Neural-network predictions for real and hypothetical materials (not simulated directly):

| Crystal | Space group | Case | Method | Remark | Formation energy with the Fermi level at midgap [eV] |
|---|---|---|---|---|---|
| Sr2TeF2 | I4/mmm | interstitial H, in the growth that favours it most | ML-r²SCAN with HSE06 band edges | further charges may be stable | 2.02 |